Crystal  Functional  Remark  Ideal work of separation [J/m2]
bilayer ScHF  ML-r2SCAN+rVV10  this method failed a lab check  0.297
bilayer FeI2  ML-r2SCAN+rVV10  this method failed a lab check  0.216
bilayer NbPd2S3  ML-r2SCAN+rVV10  this method failed a lab check  0.395
bilayer VCl3  ML-r2SCAN+rVV10  this method failed a lab check  0.199
bilayer ZnI2  ML-r2SCAN+rVV10  this method failed a lab check  0.189
bilayer PbBi2Se4  ML-r2SCAN+rVV10  this method failed a lab check  0.294
bilayer GeSc2S4  ML-r2SCAN+rVV10  this method failed a lab check  0.315
bilayer LiTeBr  ML-r2SCAN+rVV10  this method failed a lab check  0.278
bilayer Ag2ClF(H2O)  ML-r2SCAN+rVV10  this method failed a lab check  0.595
bilayer AcTe2Se  ML-r2SCAN+rVV10  this method failed a lab check  0.361
bilayer TiNBr  ML-r2SCAN+rVV10  this method failed a lab check  0.245
bilayer TaTe4I  ML-r2SCAN+rVV10  this method failed a lab check  0.289
bilayer RhCoTe4  ML-r2SCAN+rVV10  this method failed a lab check  0.752
bilayer ThS3  ML-r2SCAN+rVV10  this method failed a lab check  0.279
bilayer TaTe4Cl  ML-r2SCAN+rVV10  this method failed a lab check  0.308
bilayer VPS3  ML-r2SCAN+rVV10  this method failed a lab check  0.264
bilayer V2O5  ML-r2SCAN+rVV10  this method failed a lab check  0.435
bilayer SiF4  ML-r2SCAN+rVV10  this method failed a lab check  0.198
bilayer Sb2S3  ML-r2SCAN+rVV10  this method failed a lab check  0.291
bilayer ZnPSe3  ML-r2SCAN+rVV10  this method failed a lab check  0.260
bilayer TaS2Cl2  ML-r2SCAN+rVV10  this method failed a lab check  0.228
bilayer Cd2CuO2I2  ML-r2SCAN+rVV10  this method failed a lab check  0.260
two-layer VSe2Br2 (bulk space group 12)  ML-r2SCAN+rVV10  this method failed a lab check  0.229
bilayer TaNiSe5  ML-r2SCAN+rVV10  this method failed a lab check  0.346